Within ML-r²SCAN, Zr2Cu3LiO6 (C2/m, No. 12) is found to have a total (electronic + ionic) dielectric constant of 14.5.
Within ML-r²SCAN, La2ZrO5 (C2/c) is found to have a total (electronic + ionic) dielectric constant of 32.7.
Cr3VLi2Si2O11 (Pbcn, No. 60) was studied in ML-r2SCAN+U and HSE06, where its total (electronic + ionic) dielectric constant equals 8.5.
Within ML-r²SCAN, Zn3Be11S13 (P1) is found to have a total (electronic + ionic) dielectric constant of 8.1.